Estimated by a model fitted to DFT

Calculations on a film of TlInS2 (0001) on SrTiO3 (100) with ML-r²SCAN+rVV10 yield a work of separation of 0.3 J/m².
Calculations on a film of Sr2PdO3 (101) on Ga2Se3 (010) with ML-r²SCAN+rVV10 yield a work of separation of 1.13 J/m².